Estimated by a model fitted to DFT

{"compound": "rock-salt MgO", "system": "Sc substituting for Mg paired with the H interstitial at nearest-neighbour distance", "method": "ML-estimated HSE06", "remark": "shallow levels aren't counted", "charge transition level (+2/0) below the conduction band minimum [eV]": 2.48}
{"compound": "SrTiO3", "space_group": "I4/mcm", "system": "+4 state of mobile interstitial Ni, tetragonal", "method": "ML-predicted r2SCAN", "migration barrier [eV]": 2.22}
{"compound": "SiO2", "space_group": "P3221", "system": "vacancy-mediated fluorine diffusion, α-quartz, on O's site, paired with a vacancy of O, charge +3", "method": "ML-estimated r2SCAN", "migration barrier [eV]": 3.16}
{"compound": "Al2O3", "system": "As interstitial in charge state +3, corundum", "method": "surrogate r2SCAN", "energy barrier for diffusion (excluding formation) [eV]": 2.97}